These calculated values have been blurred a little, so none is exact

formula  symmetry  case  method  remark  result
Al2O3  C2/m  indium hopping via vacancies, θ-phase, on Al's site, paired with a vacancy of Al, charge -3  approximate r2SCAN  -  rate-limiting migration barrier (along [0 1 0]) 2.73 eV
germanium  -  +1 state of interstitial Li  approximate r2SCAN  -  hopping barrier for long-range diffusion (in all three dimensions) 0.92 eV
BeO  P63mc  copper migration by the interstitial mechanism, wurtzite, charge +1  approximate HSE06  -  energy barrier for diffusion (excluding formation) (within the (0 0 1) plane) 0.56 eV
MgO  Fm-3m  vacancy-mediated nitrogen diffusion, rock-salt, on O's site, paired with a vacancy of O, charge +1  approximate r2SCAN  -  migration barrier (in all three dimensions) 2.89 eV
zinc-blende ZnTe  -  Ga(i) in charge state +1  approximate r2SCAN  -  long-range migration barrier (in all three dimensions) 1.09 eV
SiGe  -  Li_i^+1, ordered zinc-blende  approximate HSE06  -  migration barrier (in all three dimensions) 0.39 eV
CaF2  -  interstitial Sb, q = +3, fluorite-type  approximate r2SCAN  4 of the search's elastic bands or relaxations gave no result, which could hide a lower path; r2SCAN's barrier changed by -0.60 eV from the smaller supercell to the larger, so it may not be converged in the cell's size  long-range migration barrier (in all three dimensions) 2.47 eV
rutile SnO2  -  Si_int(+4)  approximate r2SCAN  In r2SCAN a form with the displaced host atom further from the guest, or the host further rearranged, lies up to 0.2 eV below the lowest compact form  diffusion barrier (along [0 0 1]) 0.08 eV
GeO2  -  +1 state of Au in interstitial configuration, α-quartz  approximate r2SCAN  -  migration barrier (along [0 0 1]) 0.54 eV
WSe2  P63/mmc  interstitial B, q = +1, bulk 2H  approximate r2SCAN  -  migration enthalpy (within the (0 0 1) plane) 0.93 eV
LiTaO3  R3c  As atom at an interstitial site with charge +5, rhombohedral  approximate r2SCAN  The lowest form's or the saddle's largest moves, in the smaller cell and then in HSE06, add up to over 0.8 Å, so HSE06's value is less sure  migration energy (in all three dimensions) 3.12 eV
orthorhombic Si2N2O  -  interstitially diffusing Au carrying total charge -1  approximate r2SCAN  -  long-range migration barrier (along [0 0 1]) 0.53 eV
La2O3  P-3m1  S migration by the vacancy mechanism, hexagonal, on O's site, paired with a vacancy of O, charge 0  approximate r2SCAN  At the highest saddle the closed shell isn't the lowest electronic state; In r2SCAN a state with 2 unpaired electrons is lower at the lowest form or the saddle, and no path was calculated in it  migration barrier (within the (0 0 1) plane) 3.12 eV
GaSb  F-43m  Ni(i) in the 0 charge state, zinc-blende  approximate HSE06  -  activation energy for migration (in all three dimensions) 0.46 eV
ZnS  -  Zn-site Si with an adjacent Zn vacancy in charge state 0, zinc-blende  approximate r2SCAN  -  long-range migration barrier (in all three dimensions) 2.85 eV
zinc-blende GaP  -  In interstitial [+1]  approximate r2SCAN  -  migration barrier (in all three dimensions) 1.42 eV
zinc-blende BAs  -  vacancy-mediated Sn_B (V_B partner) with charge -2  approximate HSE06  The r2SCAN search in 216 sites also met a path whose top is at only about 3.6 eV  long-range migration barrier (in all three dimensions) 4.2 eV
Mo  Im-3m  diffusing He interstitials, bcc  approximate r2SCAN  -  migration barrier (in all three dimensions) 0.03 eV
anatase TiO2  -  Ag_int with charge +1  approximate HSE06  -  migration barrier (in all three dimensions) 0.72 eV
polar orthorhombic HfO2  -  diffusing Ti interstitials in charge state +2, unpaired electrons: 2  approximate r2SCAN  r2SCAN's barrier changed by +0.40 eV from the smaller supercell to the larger, so it may not be converged in the cell's size; If the spin changes on the way, to 0 unpaired electrons, the barrier in r2SCAN could be as low as 2.57 eV  migration energy (along [0 0 1]) 2.81 eV
ZnO  P63mc  Ti on Zn moving with a neighbouring V_Zn in the 0 charge state, wurtzite  approximate r2SCAN  -  long-range migration barrier (within the (0 0 1) plane) 1.48 eV
YF3  Pnma  interstitially diffusing W in the +2 charge state, orthorhombic, unpaired electrons: 2  approximate r2SCAN  -  migration barrier (along [0 1 0]) 2.1 eV
hafnon, HfSiO4  -  Ru atom at an interstitial site [+2]  approximate r2SCAN  At the highest saddle the closed shell isn't the lowest electronic state; If the spin changes on the way, to 2 unpaired electrons, the barrier in r2SCAN could be as low as 1.84 eV; If the spin changes on the way, to 2 unpaired electrons, the barrier in HSE06 could be as low as 1.96 eV  migration energy (along [0 0 1]) 2.07 eV
zinc-blende AlAs  -  +1 state of interstitial K  approximate r2SCAN  -  migration barrier (in all three dimensions) 1.17 eV
SiC  -  Sb_Si with a neighbouring V_Si in charge state -2, 4H, unpaired electrons: 1  approximate r2SCAN  -  migration barrier (at least along [1 2 0]) 2.33 eV
AlN  P63mc  Ca(Al) diffusing via V(Al) in the -4 charge state, wurtzite  approximate r2SCAN  The guest and the vacancy have formal charges of one sign, so they may repel, and be kept together only by the definition  activation energy for migration (within the (0 0 1) plane) 2.62 eV
ZrSiO4  I41/amd  Cu interstitial with charge +1, zircon-type  approximate r2SCAN  -  hopping barrier for long-range diffusion (along [0 0 1]) 0.09 eV
ZrO2  P21/c  Hf atom at an interstitial site in charge state +2, monoclinic  approximate HSE06  -  kinetic barrier to long-range diffusion (along [1 0 0]) 2.65 eV
bixbyite Sc2O3  -  interstitial Co atoms [+3]  approximate r2SCAN  r2SCAN's barrier changed by -0.30 eV from the smaller supercell to the larger, so it may not be converged in the cell's size; At the highest saddle the closed shell isn't the lowest electronic state; If the spin changes on the way, to 2 unpaired electrons, the barrier in r2SCAN in the smaller cell could be as low as 2.16 eV; If the spin changes on the way, to 4 unpaired electrons, the barrier in r2SCAN could be as low as 2.07 eV; If the spin changes on the way, to 4 unpaired electrons, the barrier in HSE06 could be as low as 1.94 eV  diffusion barrier (in all three dimensions) 2.94 eV
SiO2  -  B_int in charge state +3, α-quartz  approximate r2SCAN  -  diffusion barrier (along [0 0 1]) 0.81 eV
BN  -  Si(i)^+2, hexagonal  approximate r2SCAN  -  diffusion barrier (within the (0 0 1) plane) 0.7 eV
zinc-blende ZnSe  -  interstitial H with charge +1  approximate r2SCAN  -  energy barrier for diffusion (excluding formation) (in all three dimensions) 0.24 eV